Estimated by a model fitted to DFT

| crystal | symmetry | system | functional | result |
|---|---|---|---|---|
| theta-aluminium oxide | C2/m | complex of an Al vacancy defect and O-site Se | ML-HSE06 | binding energy (positive if they attract) (Se_O(+2) + v_Al(+1) → Se_O–v_Al(+3)) 6.72 eV |
| baddeleyite-type hafnium dioxide | - | complex of K in an interstitial position and O-site S | ML-estimated HSE06 | binding energy (positive if they attract) (S_O(+6) + K_i(+1) → S_O–K_i(+7)) -1.09 eV |
| alpha-gallium(III) nitride | - | complex of Ga-site Na and Ga-site C | ML-HSE06 | binding energy (positive if they attract) (C_Ga(+1) + Na_Ga(-1) → C_Ga–Na_Ga(0)) 1.86 eV |
| beta-silicon nitride | - | complex of Be in an interstitial position and Si-site Mg | ML-HSE06 | binding energy (positive if they attract) (Mg_Si(-2) + Be_i(0) → Mg_Si–Be_i(-2)) 0.48 eV |